Estimates for ideal, clean interfaces

## NbAu2(11-20) on a MnPt(001) substrate
ML-r2SCAN+rVV10 results
work of separation: 3.82 J/m2

## Cu(110) on a TbVO4(100) substrate
ML-r2SCAN+rVV10 results
remark: this method failed a lab check: work of separation
work of separation: 1.1 J/m2

## BaF2(111) on a Ta3N5(001) substrate
ML-r2SCAN+rVV10 results
work of separation: 1.15 J/m2

## NiSb(10-10) on a Zn2V2O7(110) substrate
ML-r2SCAN+rVV10 results
remark: this method failed a lab check: work of separation
work of separation: 0.43 J/m2

## Ce(111) on a C40-structured NbSi2(11−21) substrate
ML-r2SCAN+rVV10 results
remark: this method has passed no lab check, and failed one on pairs that react
work of separation: 3.12 J/m2

## PdSi(111) on a WC(10-10) substrate
ML-r2SCAN+rVV10 results
work of separation: 3.1 J/m2

## PtSb(10-11) on an InSe(0001) [P-6m2] substrate
ML-r2SCAN+rVV10 results
remark: this method failed a lab check: work of separation
work of separation: 0.52 J/m2